Estimated by a model fitted to DFT

- C in Fd-3m, Ag migration by the interstitial mechanism, diamond-cubic, charge +2: surrogate r²SCAN migration barrier 1.04 eV
- garnet Y3Al5O12, diffusion of interstitial zirconium, net charge +4: estimated r²SCAN migration barrier 1.69 eV
- monoclinic HfO2, diffusion of interstitial gold, singly positive: surrogate HSE migration barrier 2.5 eV
- rutile SnO2, diffusion of interstitial iron, singly positive: estimated r²SCAN migration barrier 0.36 eV
- 4H-SiC, diffusion of interstitial copper, doubly positive: surrogate r²SCAN migration barrier 1.76 eV
- ordered zinc-blende Si0.5Ge0.5, diffusion of interstitial niobium, singly positive: ML-predicted HSE migration barrier 1.87 eV
- wurtzite BeO, diffusion of interstitial tungsten, doubly positive: ML-predicted r²SCAN migration barrier 2.4 eV
- AlN, diffusion of interstitial chromium, doubly positive: ML-estimated r²SCAN migration barrier 2.33 eV
- CdTe, diffusion of the Si_{Cd}-V_{Cd} complex, doubly negative: ML-predicted r²SCAN migration barrier 1.51 eV
- ZnTe in F-43m, B migration by the interstitial mechanism, zinc-blende, charge +3: surrogate r²SCAN migration barrier 0.87 eV
- Al2O3 in R-3c, Ta migration by the interstitial mechanism, corundum, charge +1: ML-predicted r²SCAN migration barrier 2.7 eV
- Ge, diffusion of the O_{Ge}-V_{Ge} complex, doubly negative: estimated r²SCAN migration barrier 1.57 eV
- LaAlO3 in R-3c, In migration by the interstitial mechanism, rhombohedral, charge +1: surrogate HSE migration barrier 0.99 eV
- monoclinic ZrO2, diffusion of interstitial boron, singly negative: ML-r²SCAN migration barrier 1.72 eV
- GaP, diffusion of interstitial vanadium, net charge +4: ML-estimated r²SCAN migration barrier 1.81 eV
- rhombohedral YOF, diffusion of the Ti_{Y}-V_{Y} complex, doubly negative: ML-estimated r²SCAN migration barrier 3.15 eV